All results below come from a machine-learned surrogate that estimates what the named method would give; none is a calculation or measurement. Some random noise has been added.

According to estimated HSE06, the neutral complex binding energy for P at a site normally held by Al immediately neighbouring substitutional Ta on the Al site in zinc-blende AlAs equals about 1.0 eV.
Estimated HSE06 puts the pair binding strength (energy by which the neutral pair lies below its separate neutral constituents) for the first-neighbour pair formed by an extra Pd atom on the monolayer and the Na adatom in monolayer MoS2 at 1.4 eV.
Result for the alpha-FeSi2/Si(001) interface with an interstitial S atom (remark: an idealized interface), estimated r2SCAN level, segregation energy: -2.6 eV.
We consider the Co(0001)-on-TiO2(100) (rutile structure) interface carrying Cl at 8.6 atoms per nm² (remark: not checked against measurements), for which the estimated r2SCAN interfacial work of separation (both surfaces relaxed, impurity retained by the one that binds it more strongly) is 0.0 J/m².
System: the defect in Ge (Fd-3m) made by adding vanadium at an interstitial site to a vacancy with two S on neighbouring lattice sites (remark: all defects neutral); functional: estimated HSE06; incremental interstitial binding energy: 2.9 eV.
With the estimated r2SCAN functional, the segregation energy for a single Fe interstitial at the buried interface of Hf3Si2-covered Si(001) (remark: an idealized interface) works out to -2.0 eV.
Property: pair stabilization energy (energy saved by combining two neutral defects into a neutral complex); system: the first-neighbour pair formed by In substituting for Ge and a single N atom replacing Si in SiGe (F-43m); estimated HSE06 value: 2.3 eV.
Method: estimated r2SCAN; property: bulk-to-interface segregation energy; structure: As at a site normally held by Ge at the boundary between Ge(001) and a film of amorphous Ho0.7Si0.3O1.41N0.16 (remark: an idealized interface; a learned potential made the glass); value: -0.61 eV.
